Please note that all values here are machine-learned estimates of the indicated method's results, not actual calculations or measurements. Some random noise has been added.

In the ML-estimated HSE06 description of the nearest-neighbour pair of the Zn-on-Si substitution and Mg at a site normally held by Ge in SiGe, ordered as zinc blende (the real alloy is random), the neutral-state binding energy is 1.3 eV.
The ML-estimated HSE06 prediction for the pair binding energy of a complex of vanadium occupying one Si site and the F interstitial at nearest-neighbour separation in SiGe, ordered as zinc blende (the real alloy is random) (remark: all defects neutral) is 2.0 eV.
Modelling the O interstitial in the first coordination shell of Zr on the Ge sublattice in SiGe, ordered as zinc blende (the real alloy is random) (remark: all defects neutral) with ML-estimated HSE06, one finds that the pair binding energy is 2.1 eV.
The ML-estimated HSE06 result for the complex binding energy (sum of the two neutral formation energies minus that of the neutral pair) of a pair of adjacent defects in SiGe comprising a single H interstitial and a single Au interstitial is 1.53 eV.
The ML-estimated HSE06 prediction for the vacancy-dopant cluster binding energy (amount by which the neutral cluster lies below all its isolated neutral parts) of the vacancy-dopant cluster GeSe2V in Si (Fd-3m) is 6.13 eV.
Next is an interstitial Ru atom in the first coordination shell of Co at a site normally held by Ge in SiGe, ordered as zinc blende (the real alloy is random), where ML-estimated HSE06 puts the binding energy (cost of moving the two defects far apart, all species neutral) at 1.58 eV.
